# Predictions of a model fitted to DFT for materials that may not exist (not simulated directly)

Ca3Rh2Au3 (P-62m, hexagonal) by ML-r2SCAN => intrinsic resistivity at 300 K 19 μΩ cm